Properties predicted by machine learning for known or invented materials (not first-principles results).

amorphous GaGeTe (atomic ratio Ga:Ge:Te = 4:18:78) was studied in an ML model of a learned potential, where its density equals 5.38 g/cm^3.
Within an ML model of a learned potential, amorphous (SiO2)0.925(Ga2O3)0.075 is found to have a density of 2.36 g/cm^3.
amorphous AsTeS (atomic ratio As:Te:S = 42:8:50) was studied in an ML model of a learned potential, where its density equals 3.38 g/cm^3.
Within an ML model of a learned potential, amorphous Sr$_{33.3}$Si$_{9.8}$Ti$_{1.3}$O$_{55.6}$ is found to have a density of 4.10 g/cm^3.
Within an ML model of a learned potential, amorphous Si$_{16.9}$Y$_{16.5}$Mg$_{4.1}$O$_{62.5}$ is found to have a density of 3.80 g/cm^3.
Within an ML model of a learned potential, amorphous Ga47Se53 is found to have a density of 4.52 g/cm^3.
amorphous Si$_{22.7}$La$_{6.8}$Y$_4$Sr$_{2.5}$O$_{64}$ was studied in an ML model of a learned potential, where its density equals 3.59 g/cm^3.
amorphous Ge13Si19S68 was studied in an ML model of a learned potential, where its density equals 1.87 g/cm^3.
Within an ML model of a learned potential, amorphous In25Se75 is found to have a density of 4.90 g/cm^3.
Within an ML model of a learned potential, amorphous Al$_{26}$Mg$_{21.2}$O$_{38}$N$_{14.8}$ is found to have a density of 2.89 g/cm^3.
amorphous Si$_{27}$Sr$_{7.7}$Y$_{5.6}$O$_{38.8}$N$_{20.9}$ was studied in an ML model of a learned potential, where its density equals 3.44 g/cm^3.
Within an ML model of a learned potential, amorphous Y42Si36Sr11Mg11 oxide is found to have a density of 4.02 g/cm^3.
Within an ML model of a learned potential, amorphous Si$_{17.7}$Ti$_{12.2}$Y$_{4.1}$O$_{66}$ is found to have a density of 3.14 g/cm^3.
amorphous GaSiAsSe (atomic ratio Ga:Si:As:Se = 11:11:17:61) was studied in an ML model of a learned potential, where its density equals 3.96 g/cm^3.
amorphous Sb30Ge7Ga4Se59 was studied in an ML model of a learned potential, where its density equals 4.98 g/cm^3.
amorphous Al55La45 oxide was studied in an ML model of a learned potential, where its density equals 4.65 g/cm^3.
amorphous Si$_{18.6}$Mg$_{18.6}$Ti$_{2.4}$O$_{60.5}$ was studied in an ML model of a learned potential, where its density equals 2.65 g/cm^3.
amorphous Ge20Si17Se44Te19 was studied in an ML model of a learned potential, where its density equals 4.02 g/cm^3.
Within an ML model of a learned potential, amorphous Ge48Sc26Al18Ti8 oxynitride with 25% N is found to have a density of 3.83 g/cm^3.
Within an ML model of a learned potential, amorphous As90Ta10 oxide is found to have a density of 3.99 g/cm^3.
Within an ML model of a learned potential, amorphous Si$_{28.3}$Sc$_{7.1}$La$_{1.9}$O$_{48.3}$N$_{14.4}$ is found to have a density of 2.93 g/cm^3.
Within an ML model of a learned potential, amorphous Al$_{28.4}$Si$_{12.8}$O$_{40}$N$_{18.8}$ is found to have a density of 2.88 g/cm^3.
amorphous GeAsS (atomic ratio Ge:As:S = 24:8:68) was studied in an ML model of a learned potential, where its density equals 2.46 g/cm^3.
amorphous Si$_{27.4}$Mg$_{7.9}$Y$_{2.2}$O$_{55.6}$N$_{6.9}$ was studied in an ML model of a learned potential, where its density equals 2.66 g/cm^3.